Machine-learning estimates, not calculations

Compound  Symmetry  System  Functional  E_bind (isolated defects minus complex) for neutral pair from neutral constituents [eV]
bixbyite indium(III) oxide  Ia-3  Be_i-Te_O  ML-estimated DFT-HSE06  0.21